Neural-network predictions for possibly hypothetical materials.

Crystal	Space group	Method	Hole mass [m_e]
Na₂H₂PbO₄	C2/m, no. 12	ML-DFT-r2SCAN	5.0
Ga(NO3)2	P1	ML-DFT-r2SCAN	7.8
Ca3Ga3N5	C2/m	ML-DFT-r2SCAN	1.08
TiVO₄F·H₂O	P1, no. 1	ML-DFT-r2SCAN	4.2
Bi₂MgSiO₆	Iba2, no. 45	ML-DFT-r2SCAN	2.53
C12H12CuN2O6S	C2/c	ML-r²SCAN+rVV10	12.8
LuGeAlO5	Pbam	ML-DFT-r2SCAN	4.0
LiCuO₂	C2/m, no. 12	ML-HSE06 + SOC	2.31